Machine-learning estimates, not calculations

Task: estimate the ML-predicted r2SCAN+rVV10 result for cubic Ag(100)/cubic KTaO3(110) (remark: this method failed a lab check: work of separation).
Answer: work of separation per unit area 0.79 J/m^2

Q: What does ML-predicted r2SCAN+rVV10 give for rhombohedral RbIO3(11-20)/rhombohedral KTbS2(10-14)?
A: The work of separation per unit area is 0.44 J/m^2.

Q: What does ML-predicted r2SCAN+rVV10 give for cubic Li2S(110)/tetragonal CaHBr(001)?
A: The work of separation per unit area is 0.27 J/m^2.

Task: estimate the ML-predicted r2SCAN+rVV10 result for cubic CoSi(100)/hexagonal Mg(10-10).
Answer: work of separation per unit area 2.21 J/m^2

Q: What does ML-predicted r2SCAN+rVV10 give for Fd-3m LaMg2(111) on R-3m GaGeTe(0001) (remark: this method failed a lab check: work of separation)?
A: The work of separation per unit area is 0.97 J/m^2.

Task: estimate the ML-predicted r2SCAN+rVV10 result for Fm-3m Ba2MgWO6(100) on Fm-3m MgO(100).
Answer: work of separation per unit area 2.25 J/m^2

Q: What does ML-predicted r2SCAN+rVV10 give for cubic Cu3Au(100)/tetragonal Sr3Ti2O7(001) (remark: this method failed a lab check: work of separation)?
A: The work of separation per unit area is 1.1 J/m^2.

Task: estimate the ML-predicted r2SCAN+rVV10 result for Pd(111) on Nb2C(01−12) (anti-CdI2 structure) (remark: this method has passed no lab check, and failed one on pairs that react).
Answer: interface separation energy 4.09 J/m^2

Q: What does ML-predicted r2SCAN+rVV10 give for cubic PbF2(111)/tetragonal HfO2(100)?
A: The work of separation per unit area is 1.44 J/m^2.

Q: What does ML-predicted r2SCAN+rVV10 give for hexagonal BN(0001)/rhombohedral KLaS2(0001)?
A: The work of separation per unit area is 0.21 J/m^2.

Q: What does ML-predicted r2SCAN+rVV10 give for Fd-3m HfW2(111) on Cmc21 Ge2ON2(010) (remark: this method failed a lab check: work of separation)?
A: The work of separation per unit area is 4.33 J/m^2.

Q: What does ML-predicted r2SCAN+rVV10 give for Pm-3m KZnF3(100) on Pnnm RuP2(101)?
A: The work of separation per unit area is 0.97 J/m^2.

Q: What does ML-predicted r2SCAN+rVV10 give for monoclinic CoGe(100)/tetragonal Sn(100)?
A: The work of separation per unit area is 1.88 J/m^2.

Task: estimate the ML-predicted r2SCAN+rVV10 result for cubic YPt2(111)/cubic Co2MnSi(111).
Answer: work of separation per unit area 3.7 J/m^2

Q: What does ML-predicted r2SCAN+rVV10 give for hexagonal LaGa2(0001)/orthorhombic Si2N2O(100) (remark: this method failed a lab check: work of separation)?
A: The work of separation per unit area is 4.01 J/m^2.

Task: estimate the ML-predicted r2SCAN+rVV10 result for NaF(110) with an Ir(001) overlayer (remark: this method failed a lab check: a work of adhesion's change between two substrates).
Answer: interface separation energy 0.72 J/m^2

Q: What does ML-predicted r2SCAN+rVV10 give for Pm-3n Nb3Sn(100) on Fm-3m RbCl(100) (remark: this method failed a lab check: work of separation)?
A: The work of separation per unit area is 0.47 J/m^2.

Task: estimate the ML-predicted r2SCAN+rVV10 result for cubic Pd(100)/TiSi2(010) [Cmcm].
Answer: work of separation per unit area 4.47 J/m^2

Q: What does ML-predicted r2SCAN+rVV10 give for hexagonal VB2(10-11)/orthorhombic InVO4(010) (remark: this method failed a lab check: work of separation)?
A: The work of separation per unit area is 1.51 J/m^2.

Q: What does ML-predicted r2SCAN+rVV10 give for cubic LaSe(100)/cubic DyH2(111)?
A: The work of separation per unit area is 1.01 J/m^2.

Task: estimate the ML-predicted r2SCAN+rVV10 result for cubic HoRh(110)/rhombohedral Ga2O3(10-11) (remark: this method failed a lab check: work of separation).
Answer: work of separation per unit area 2.89 J/m^2

Q: What does ML-predicted r2SCAN+rVV10 give for cubic TmAu(100)/cubic CdTe(110) (remark: this method failed a lab check: work of separation)?
A: The work of separation per unit area is 1.64 J/m^2.

Q: What does ML-predicted r2SCAN+rVV10 give for tetragonal MoB(001)/rhombohedral TlBiS2(10-11) (remark: this method failed a lab check: work of separation)?
A: The work of separation per unit area is 1.09 J/m^2.

Q: What does ML-predicted r2SCAN+rVV10 give for cubic CuAu3(111)/monoclinic MoO2(100)?
A: The work of separation per unit area is 1.44 J/m^2.